{"compound": "non-crystalline Ga15Ge9Te7Se69", "method": "an ML model of a learned potential", "density [g/cm3]": 4.40}
{"compound": "(010) C18H28Cl4N4O10Ir2Zn surface", "space_group": "P-1", "method": "ML-r2SCAN+rVV10", "surface energy γ [J/m2]": 0.17}
{"compound": "cubic YPt3(111)/rhombohedral RbLaS2(10-14)", "method": "ML-r2SCAN+rVV10 with HSE06 band edges", "remark": "this method failed a lab check", "n-type barrier height [eV]": 0.97}
{"compound": "CsLi2Cl3", "space_group": "Pbcn", "system": "H_{i} center", "method": "an ML model of the study of a defect (r2SCAN, against HSE06's band edges)", "remark": "further charges may be stable", "defect formation energy (DFE) with E_F at the center of the band gap, under defect-favoring growth conditions [eV]": 2.24}
{"compound": "Ti2PSe2", "space_group": "P-3m1", "method": "ML-r2SCAN meta-GGA", "bulk modulus B [GPa]": 37.8}
{"compound": "Mg3AuAl2", "space_group": "Ibam", "method": "ML-r2SCAN meta-GGA", "unscreened plasma frequency [eV]": 5.33}
{"compound": "(001) TiCo6Sb2Te13 surface", "space_group": "Pmm2", "method": "ML-RPBE", "ΔE_CO* (RPBE) [eV]": -0.48}
{"compound": "non-crystalline Ga11Ge16Sb28Te45", "method": "an ML model of a learned potential", "density [g/cm3]": 5.68}
{"compound": "Zn2Ge2As3P", "space_group": "C2", "method": "ML-r2SCANh", "formation energy from the elements [eV per atom]": -0.25}
{"compound": "non-crystalline (Al2O3)0.46(SiO2)0.453(TiO2)0.088", "method": "an ML model of a learned potential", "density [g/cm3]": 2.68}
{"compound": "HgBeTe2", "space_group": "I-42d", "system": "Te vacancy, in the growth that favours it most", "method": "ML-r2SCAN with HSE06 band edges", "remark": "further charges may be stable", "formation energy with the Fermi level at midgap [eV]": 1.61}
{"compound": "Cu4MnSi2S7", "space_group": "C2", "system": "interstitial S (S_{i}) diffusion, path: the easiest", "method": "ML-r2SCAN+rVV10 on a learned potential's paths", "migration energy barrier [eV]": 0.60}
{"compound": "amorphous Zn52Fe27Ta21", "method": "ML-r2SCAN meta-GGA", "remark": "a learned potential made the glass", "density [g/cm3]": 10.15}
{"compound": "amorphous Co78Ca15Ti7 oxide", "method": "ML-r2SCAN meta-GGA", "remark": "a learned potential made the glass", "dielectric constant κ (static)": 14.4}
{"compound": "non-crystalline (SiO2)0.639(B2O3)0.177(Y2O3)0.156(Nb2O5)0.027", "method": "ML-r2SCAN meta-GGA", "remark": "a learned potential made the glass", "dielectric constant κ (static)": 7.16}
{"compound": "Ti2IrPd5", "space_group": "Pbam", "method": "ML-r2SCAN meta-GGA", "shear modulus [GPa]": 95}
{"compound": "ZnO/In0.0625Al0.9375N on AlN(0001)", "method": "ML-HSE06 + SOC", "remark": "this method failed a lab check", "ΔE_c (second layer relative to the first layer) [eV]": 1.42}
{"compound": "La2BiAl3O9", "space_group": "P-3c1", "method": "ML-r2SCAN meta-GGA", "average electron effective mass [m₀]": 0.79}
{"compound": "non-crystalline (La2O3)0.469(SiO2)0.438(Al2O3)0.094", "method": "ML-r2SCAN+rVV10", "remark": "a learned potential made the glass", "density [g/cm3]": 5.12}
{"compound": "Ca(111) on La2SiO5(100) (X1 oxyorthosilicate structure)", "method": "ML-r2SCAN+rVV10", "remark": "this method failed a lab check", "work of interfacial separation per unit area [J/m2]": 1.05}
{"compound": "amorphous Si48Ir41Hf11 oxide", "method": "ML-r2SCAN+rVV10", "remark": "a learned potential made the glass", "formation energy E_f [eV per atom]": -2.50}
{"compound": "R-3m Sb(0001) on P63mc AlN(11-20), fit 4", "method": "ML-r2SCAN+rVV10 with HSE06 band edges", "remark": "this method failed a lab check", "n-type barrier height [eV]": 3.23}
{"compound": "RbGdSe2", "space_group": "R-3m", "method": "ML-r2SCAN and r2SCAN+rVV10", "ε_∞": 5.05}
{"compound": "B4C", "space_group": "R-3m", "system": "Au_{C} center", "method": "ML-HSE06 hybrid DFT", "remark": "further charges may be stable", "E(0/+) - E_VBM [eV]": 1.02}
{"compound": "H30C31Br2O6", "space_group": "Imma", "method": "ML-r2SCAN meta-GGA", "bulk modulus B [GPa]": 11.1}
{"compound": "non-crystalline Si0.58Mg0.42O0.741N0.559", "method": "ML-r2SCAN+rVV10", "remark": "a learned potential made the glass", "formation energy E_f [eV per atom]": -2.15}
{"compound": "Lu6Y4Te15", "space_group": "C2/m", "method": "ML-r2SCAN meta-GGA", "direction-averaged coefficient of linear thermal expansion (CLTE) at room temperature [10⁻⁶/K]": 10.9}
{"compound": "CaMgTeF10", "space_group": "I-4", "method": "ML-r2SCAN, quasi-harmonic to first order", "direction-averaged linear expansion coefficient α_L(300 K) computed with the r2SCAN functional [10⁻⁶/K]": 24.9}
{"compound": "non-crystalline Ge24Sb13Se63", "method": "ML-r2SCAN with HSE06's shift", "remark": "a learned potential made the glass; this method failed a lab check", "estimated Tauc bandgap E_g [eV]": 1.58}
{"compound": "BaZnSn2S6", "space_group": "C2/c", "method": "ML-r2SCAN and r2SCAN+rVV10", "static dielectric constant ε_0": 11.1}
{"compound": "BL VCl3", "method": "ML-r2SCAN+rVV10", "remark": "this method failed a lab check", "separation work [J/m2]": 0.199}
{"compound": "(010) SnGeS2 surface", "space_group": "Pmn21", "method": "ML-r2SCAN+rVV10", "surface energy γ [J/m2]": 0.35}